Calculated results with some random noise added

crystal, space group, case, method, remark, result
θ-Al₂O₃, -, magnesium-on-aluminum substitution (MgAl), approximate HSE06 hybrid DFT, -, (0/+) charge transition level above the VBM 0.1 eV
baddeleyite-type HfO₂, -, complex of a strontium-on-hafnium substitution and a barium-on-hafnium substitution (SrHf–BaHf), approximate HSE06 hybrid DFT, -, E_bind (positive means attraction) for Fermi energy at the conduction band edge -0.32 eV
ZB GaAs, -, complex of a lithium interstitial defect and a zinc-on-gallium substitution (Liᵢ–Zn_Ga), approximate HSE06 hybrid DFT, -, E_bind (positive means attraction) for Fermi energy at the conduction band edge 0.73 eV
w-AlN, -, complex of the nitrogen vacancy and a hafnium-on-aluminum substitution (VN–HfAl), approximate HSE06 hybrid DFT, -, E_bind (positive means attraction) for Hf_Al• + V_N•• → (Hf_Al-V_N)••• -0.4 eV
sinoite (Si₂N₂O), -, complex of a nitrogen-on-oxygen antisite defect and a boron-on-silicon substitution (NO–BSi), approximate HSE06 hybrid DFT, -, E_bind (positive means attraction) for B_Si× + N_O• → (B_Si-N_O)• 1.49 eV
GeO2, P42/mnm, "Zr migration by the vacancy mechanism, rutile, on Ge's site, paired with a vacancy of Ge, charge -4", approximate r2SCAN meta-GGA, -, migration energy barrier along the [1 1 0] direction 3.25 eV
zircon-type HfSiO₄, -, complex of the oxygen vacancy and a silicon-on-hafnium antisite defect (VO–SiHf), approximate HSE06 hybrid DFT, -, E_bind (positive means attraction) for Si_Hf× + V_O•• → (Si_Hf-V_O)•• 1.15 eV
Si-I, -, complex of a hydrogen interstitial defect and a substitutional nitrogen impurity (Hᵢ–N_Si), approximate HSE06 hybrid DFT, -, E_bind (positive means attraction) for Fermi energy at the valence band edge 1.21 eV
ordered Hf₀.₅Zr₀.₅O₂, Pc, "complex of a hydrogen interstitial defect and a gallium-on-hafnium substitution (Hᵢ–Ga_Hf), alloy with ordered site occupancy", approximate HSE06 hybrid DFT, -, (0/+) charge transition level below the CBM 5.11 eV
wurtzite ZnO, P63mc, Cu on Zn's site next to interstitial Zn, approximate HSE06 hybrid DFT, -, E_bind (positive means attraction) for neutral pair from neutral constituents 2.3 eV
beta-Si₃N₄, P6₃/m, complex of the silicon vacancy and a carbon-on-silicon substitution (VSi–CSi), approximate HSE06 hybrid DFT, some electrons of C_Si–v_Si(-6) may be the host's own; C_Si–v_Si(-6) may not be converged; C_Si–v_Si can rearrange into a lower defect; v_Si(-4) may not be converged; v_Si can rearrange into a lower defect, E_bind (positive means attraction) for C_Si′′ + V_Si′′′′ → (C_Si-V_Si)′′′′′′ -1.35 eV
wurtzite GaN, P63mc, F on N's site next to a vacancy of Ga, approximate HSE06 hybrid DFT, -, E_bind (positive means attraction) for F_N•• + V_Ga× → (F_N-V_Ga)•• 1.94 eV